Machine-learning estimates for possibly hypothetical materials (not simulated directly).

Q: What does ML-DFT (r2SCAN) give for Rh6ZnV4 (space group P-6m2, #187)?
A: The RMS Fermi velocity is 2.51 ×10⁵ m/s.

Q: What does ML-DFT (r2SCAN) give for CoPd9Tl2As2 (space group Cmm2, #35)?
A: The RMS Fermi velocity is 4.09 ×10⁵ m/s.

Task: estimate the ML-DFT (r2SCAN) result for Ni2Pt9Sb (space group P4/mmm).
Answer: RMS Fermi velocity 2.29 ×10⁵ m/s

Q: What does ML-DFT (r2SCAN) give for ScZr2C3 (space group P-3m1, #164)?
A: The RMS Fermi velocity is 5.45 ×10⁵ m/s.

Q: What does ML-r2SCAN+rVV10 give for AgSnSeC (space group P4mm)?
A: The RMS Fermi velocity is 7.87 ×10⁵ m/s.

Q: What does ML-DFT (r2SCAN) give for YFe4Al9Si6 (space group P42/nmc)?
A: The RMS Fermi velocity is 1.74 ×10⁵ m/s.

Task: estimate the ML-DFT (r2SCAN) result for Ho8Fe6BN12 (space group P312).
Answer: RMS Fermi velocity 1.82 ×10⁵ m/s

Task: estimate the ML-DFT (r2SCAN) result for MnFe2BiN (space group P4/mmm, #123).
Answer: RMS Fermi velocity 3.73 ×10⁵ m/s